triclinic CsLi₇(P₂O₇)₂ [No. 2] | ML-r²SCAN | elastic tensor component C11 96 GPa
tetragonal Ti-Co-Al compound TiCo₅Al₄ [No. 123] | ML-r²SCAN | elastic tensor component C11 301 GPa
hexagonal zirconium chromium phosphide ZrCr₆P₄ [No. 187] | ML-r²SCAN | elastic tensor component C11 264 GPa
orthorhombic Cs₃Sb₂P₄Pt₆ [No. 16] | ML-r²SCAN | elastic tensor component C11 78 GPa
tetragonal calcium lanthanum copper silicide Ca₂LaCu₄Si₄ [No. 119] | ML-r²SCAN | elastic tensor component C11 158 GPa
monoclinic Zr₇SiO₁₆ [No. 4] | ML-r²SCAN | elastic tensor component C11 297 GPa
rhombohedral strontium nickel germanide Sr₃Ni₇Ge₂ [No. 166] | ML-r²SCAN | elastic tensor component C11 139 GPa
Ta2Co2Ni [P4/mbm] | ML-r²SCAN | elastic tensor component C11 351 GPa
trigonal lanthanum zinc cadmium arsenide La₆Zn₃CdAs₆ [No. 164] | ML-r²SCAN | elastic tensor component C11 123 GPa
rhombohedral ordered Sr₀.₅Ba₀.₅Pt [No. 160] | ML-r2SCAN+rVV10 | elastic tensor component C11 84 GPa
triclinic yttrium lutetium zirconium oxide Y₄Lu₆Zr₅O₂₅ [No. 2] | ML-r²SCAN | elastic tensor component C11 301 GPa
tetragonal Nb-V-In compound Nb₄VIn₃ [No. 123] | ML-r²SCAN | elastic tensor component C11 187 GPa